Approximate values: calculated results with some random noise added.

Note on V_C-mediated B_C diffusion in 4H-SiC (P63mc, 1+ charge state): energy barrier for migration within the (0 0 1) plane with approximate HSE06 is about 5.7 eV.
Approximate HSE06 predicts the barrier to migration along, but not necessarily only along, [1 0 0] for V_S-mediated Cl_S diffusion in bulk 2H-WS2 (P63/mmc, 1+ charge state) (remark: At the highest saddle the closed shell isn't the lowest electronic state) to be about 3.1 eV.
With the approximate HSE06 functional, the energy barrier for three-dimensional migration for B diffusing interstitially in diamond-cubic Si (Fd-3m, 1- charge state) works out to about 0.41 eV.
Using approximate r2SCAN, we find that the energy barrier for three-dimensional migration for Mn migration by the vacancy mechanism in Ni (Fm-3m, fcc, on Ni's site, paired with a vacancy of Ni) is 1.19 eV.
We consider Ar diffusing interstitially in hexagonal BN (P63/mmc, neutral charge state), for which the approximate r2SCAN energy barrier for migration within the (0 0 1) plane is 0.2 eV.
Applied to Ni migration by the interstitial mechanism in ZnSe (F-43m, zinc-blende, charge +1, unpaired electrons: 1) (remark: The search reached its limit of time before it had tried every likely hop, so a lower path is likelier than usual), approximate r2SCAN gives the energy barrier for three-dimensional migration as 0.15 eV.
Within the approximate HSE06 approximation, the energy barrier for migration within the (0 0 1) plane for Cu diffusing interstitially in hexagonal BN (P63/mmc, neutral charge state, unpaired electrons: 1) takes the value about 0.27 eV.
The entry for vanadium diffusing interstitially in wurtzite ZnO (P63mc, 3+ charge state, unpaired electrons: 2) (remark: In r2SCAN a form with the displaced host atom further from the guest, or the host further rearranged, lies up to 0.3 eV below the lowest compact form) records the approximate r2SCAN energy barrier for three-dimensional migration as 1.37 eV.
Question: For Sc migration by the vacancy mechanism in GaN (P63mc, wurtzite, on Ga's site, paired with a vacancy of Ga, charge -3), what is the energy barrier for migration within the (0 0 1) plane in approximate HSE06? Answer: 2.1 eV.
